Estimates for ideal, clean interfaces

estimated r2SCAN+rVV10 gives hexagonal MoP(10-11) on top of orthorhombic NaAlF4(010) (remark: this method failed a lab check: work of separation) a work of separation of 0.35 J/m².